# Output of a DFT surrogate (not first-principles results)

[ML-r2SCAN meta-GGA] amorphous SiO2/HfO2 interface with 3.6×10¹⁴ uranium atoms per cm² added as an oxide layer (remark: a learned potential made the glass; this method failed a lab check; the HfO2 is largely crystalline): V_t shift = -0.257 V